Wherever a method is named below, the value is a machine-learned estimate of what it would give, not a calculation or measurement. Some random noise has been added.

The ML-estimated r2SCAN data give the segregation energy per atom (most stable interface position minus a position inside the semiconductor) for a single F interstitial at the interface of Si(111) with an overlayer of TiCu2Al (remark: an idealized interface) as -1.6 eV.
Method: ML-estimated r2SCAN; property: segregation energy (minimum dopant energy over interface sites minus its energy within the semiconductor); structure: interstitial Ta sitting between the TaGe2 (CrSi2 type) film and the Ge(111) surface (remark: an idealized interface); value: about -3.85 eV.
In ML-estimated r2SCAN, the interfacial segregation energy (energy at the preferred interface site, taking the semiconductor interior as zero) associated with an interface between TaGe2 and Ge(110) containing interstitial Sc (remark: an idealized interface) is -3.0 eV.
The entry for a substitutional Be atom at the Ge(110) face beneath a layer of In (body-centred tetragonal) (remark: an idealized interface) records the ML-estimated r2SCAN solute segregation energy (energy with the dopant at its preferred interface site less that with it in the semiconductor) as -0.03 eV.
Applied to an extra S atom between lattice sites sitting between the Ca5Si3 film and the Ge(111) surface (remark: an idealized interface), ML-estimated r2SCAN gives the segregation energy (dopant energy at the best interface site minus that inside the semiconductor) as -4.05 eV.
Next is the Sb-on-Si substitution at the interface of WN on Si(110) (remark: an idealized interface), where ML-estimated r2SCAN puts the dopant segregation energy (best interface site relative to the semiconductor interior, negative if the interface is preferred) at -0.6 eV.
Here the dopant segregation energy (positive if the dopant prefers the semiconductor interior to every interface site) for the Fe interstitial at the boundary between Si(001) and a film of amorphous La0.8Si0.2O1.6 (remark: an idealized interface; a learned potential made the glass) is given by ML-estimated r2SCAN as -0.6 eV.
For the Ti interstitial at the interface between Pb and Ge(001) (remark: an idealized interface), we find the ML-estimated r2SCAN interfacial dopant segregation energy to be -1.7 eV.
In ML-estimated r2SCAN, the energy of segregation (dopant at the optimal interface site minus dopant in the semiconductor) associated with one Al atom in an interstitial position where TiN (rock salt) meets Si(110) (remark: an idealized interface) is about -2.8 eV.
System: Mg on a host lattice site placed at the Yb (fcc)-on-Si(110) interface (remark: an idealized interface); functional: ML-estimated r2SCAN; segregation energy (energy change on moving the dopant from inside the semiconductor to its most stable interface site): -3.09 eV.
